formula & space group & case & functional & remark & result \\
\hline
glassy tellurium aluminum hafnium oxide (Te$_{0.43}$Al$_{0.32}$Hf$_{0.25}$O$_{1.84}$) & - & - & ML-r²SCAN with HSE06's shift & a learned potential made the glass; this method failed a lab check & predicted Tauc band gap 3.98 eV \\
CrC$_3$ & No. 194 & (10$\bar{1}$0) surface & ML-r²SCAN & - & surface energy 1.45 J/m2 \\
Mg3NiGa3Ge2 & P-62m & (20-21) surface & an ML model of the study of adsorption in HSE06+D4 (starting from r²SCAN's structures) & - & H* adsorption energy ΔE$_{ads}$ (hybrid DFT, HSE06+D4) -0.39 eV \\
TaMnB2 & Pnma & (100) surface & ML-r²SCAN & - & electron work function 4.12 eV \\
RhCoSr$_2$Si$_2$ & No. 115 & - & ML-r²SCAN+rVV10 & - & bulk elastic modulus 39.0 GPa \\
FeLiK$_2$F$_6$ & No. 225 & - & ML-HSE & - & predicted band gap E$_g$ 5.12 eV \\
Ge$_{0.875}$Si$_{0.125}$/ZnS$_{0.625}$Se$_{0.1875}$Te$_{0.1875}$ heterostructure on a (001) Si substrate & - & - & ML-HSE06 with spin–orbit coupling & this method failed a lab check & conduction band offset E$_c$(ZnS$_{0.625}$Se$_{0.1875}$Te$_{0.1875}$) − E$_c$(Si$_{0.125}$Ge$_{0.875}$) 0.05 eV \\
Re$_2$NiBa$_4$O$_{12}$ & No. 166 & - & ML-r²SCAN+U & - & electron band mass 2.65 m0 \\